1. orthorhombic HoIrO₃Cl in Pnma: ML-r²SCAN vibrational Helmholtz energy A_vib at 600 K -78 meV per atom
2. AcSiRhO5 in Fddd: ML-r²SCAN vibrational Helmholtz energy A_vib at 600 K -32 meV per atom
3. monoclinic VNaCs₂F₆ in C2/m: ML-r2SCAN+U vibrational Helmholtz energy A_vib at 600 K -138 meV per atom
4. Sr2ZnRuO6 in P21/c: ML-r²SCAN vibrational Helmholtz energy A_vib at 600 K -82 meV per atom
5. orthorhombic CaOCNI in Pnma: ML-r²SCAN vibrational Helmholtz energy A_vib at 600 K -77 meV per atom
6. monoclinic CrCoDy₂O₆ in P2₁/c: ML-r2SCAN+U vibrational Helmholtz energy A_vib at 600 K -37 meV per atom
7. tetragonal EuFr₂F₄ in I4/mmm: ML-r²SCAN vibrational Helmholtz energy A_vib at 600 K -213 meV per atom
8. monoclinic MgAg₂GeTeS₃ in Cm: ML-r²SCAN vibrational Helmholtz energy A_vib at 600 K -176 meV per atom
9. monoclinic Mg₂Si₅O₁₂ in P2/c: ML-r2SCAN+U vibrational Helmholtz energy A_vib at 600 K 16 meV per atom
10. GeWSiN4 in R3m: ML-r²SCAN vibrational Helmholtz energy A_vib at 600 K 14 meV per atom
11. tetragonal Mn₂SiRuO₆ in P4₁22: ML-r²SCAN vibrational Helmholtz energy A_vib at 600 K -23 meV per atom
12. Tl2MoSe4 in P31m: ML-r2SCAN+rVV10 vibrational Helmholtz energy A_vib at 600 K -251 meV per atom
13. MgZn3Cl8 in Cm: ML-r²SCAN vibrational Helmholtz energy A_vib at 600 K -165 meV per atom
14. cubic ordered Ga₀.₈₇₅Al₀.₁₂₅Au in F-43m: ML-r2SCAN+rVV10 vibrational Helmholtz energy A_vib at 600 K -231 meV per atom
15. monoclinic InNiAg₂F₈ in P2/m: ML-r2SCAN+U vibrational Helmholtz energy A_vib at 600 K -128 meV per atom
16. triclinic RhTa₆O₁₂ in P-1: ML-r²SCAN vibrational Helmholtz energy A_vib at 600 K -51 meV per atom
17. monoclinic CdCaSi₂O₆ in C2/c: ML-r2SCAN+U vibrational Helmholtz energy A_vib at 600 K -20 meV per atom
18. MgZrV5MoO14 in R3: ML-r2SCAN+U vibrational Helmholtz energy A_vib at 600 K -27 meV per atom
19. orthorhombic YSbO₃ in Pnma: ML-r2SCAN+U vibrational Helmholtz energy A_vib at 600 K -77 meV per atom
20. tetragonal rubidium tetrathiotungstate in P-42m: ML-r2SCAN+rVV10 vibrational Helmholtz energy A_vib at 600 K -185 meV per atom
21. orthorhombic ZnMg₂In₂O₆ in Fddd: ML-r²SCAN vibrational Helmholtz energy A_vib at 600 K -50 meV per atom
22. rhombohedral Re₂LuBa₄O₁₂ in R-3m: ML-r²SCAN vibrational Helmholtz energy A_vib at 600 K -92 meV per atom
23. hexagonal germanium(II) chloride in P6₃mc: ML-r2SCAN+rVV10 vibrational Helmholtz energy A_vib at 600 K -202 meV per atom
24. trigonal CdGeSe₂ in P3m1: ML-r2SCAN+rVV10 vibrational Helmholtz energy A_vib at 600 K -215 meV per atom
25. tetragonal GeTiN₂ in I-42d: ML-r²SCAN vibrational Helmholtz energy A_vib at 600 K -45 meV per atom
26. monoclinic Zr₂SrO₅ in C2/m: ML-r²SCAN vibrational Helmholtz energy A_vib at 600 K -67 meV per atom
27. tetragonal In₆RhCa in P4/mmm: ML-r²SCAN vibrational Helmholtz energy A_vib at 600 K -223 meV per atom
28. monoclinic ordered Mg₀.₂₅Cd₀.₇₅F₂ in Cm: ML-r²SCAN vibrational Helmholtz energy A_vib at 600 K -111 meV per atom
29. rhombohedral RhLiS₂ in R-3m: ML-r²SCAN vibrational Helmholtz energy A_vib at 600 K -94 meV per atom
30. rhombohedral Sr₇NbB₆N₁₈ in R-3: ML-r²SCAN vibrational Helmholtz energy A_vib at 600 K -22 meV per atom
31. Sr6HoIn(BO3)6 in R3: ML-r²SCAN vibrational Helmholtz energy A_vib at 600 K -26 meV per atom
32. YAlSeO6 in P-31c: ML-r²SCAN vibrational Helmholtz energy A_vib at 600 K -6 meV per atom